We used a machine-learned model to estimate what the named method would give for every value below; these are not calculations or measurements. Some random noise has been added.

For the NiAl(110)/MoSi2(001) (molybdenum disilicide structure) junction incorporating F at a coverage of 0.80 ML (remark: this method has passed no lab check, and failed one on pairs that react), the interfacial work of separation at the estimated r2SCAN+rVV10 level of theory is 0.94 J/m2.
The value we adopt for the estimated r2SCAN interfacial work of separation (both surfaces relaxed, impurity retained by the one that binds it more strongly) of an overlayer of Ag(111) on W-ended WC(0001) (tungsten carbide structure) with B at an areal density of 3.9 nm^-2 at the buried interface (remark: not checked against measurements) is 2.7 J/m2.
Estimated r2SCAN predicts the relaxed work of separation for the interface between Pt(111) and Nb2O5(111) (B-type pentoxide structure) containing F at an areal density of 13.9 nm^-2 (remark: not checked against measurements) to be 0.66 J/m².
In estimated r2SCAN+rVV10, the work of separation associated with the Mo(110)/B-ended aluminium diboride-type TiB2(0001) boundary decorated with 3/4 ML of Al (remark: this method has passed no lab check, and failed one on pairs that react) is about 4.1 J/m2.
Our estimated r2SCAN estimate of the relaxed work of separation for the TiAl(101)/Ti-ended Mn5Si3-type Ti5Si3(0001) stack with F at 9.4 atoms per nm² between the layers (remark: not checked against measurements) is 1.10 J/m2.
We consider TeO2(101) (paratellurite structure) coated with Cu(111), with 1.2e15 atoms/cm² of S at the boundary (remark: this method failed a lab check: a work of adhesion's change between two substrates), for which the estimated r2SCAN+rVV10 relaxed separation work is 0.4 J/m2.
Our estimated r2SCAN+rVV10 estimate of the relaxed separation work for Ni(001) on spinel-type MgGa2O4(001) with 13.0 atoms/nm² of Zr where the two meet (remark: this method failed a lab check: a work of adhesion's change between two substrates) is 2.10 J/m².
Modelling the Sn(100)/Ga2O3(100) (β-gallia structure) interface with an amount of Cl equivalent to 1.08 ML (remark: not checked against measurements) with estimated r2SCAN, one finds that the impurity-modified work of separation is 0.0 J/m².
The interfacial work of separation (both surfaces relaxed, impurity retained by the one that binds it more strongly) obtained with estimated r2SCAN+rVV10 for Au(111) bonded to O-ended PtCoO2(0001) (delafossite structure) with 12.5 atoms/nm² of O in between (remark: this method has passed no lab check, and failed one on pairs that react) is about 0.6 J/m².
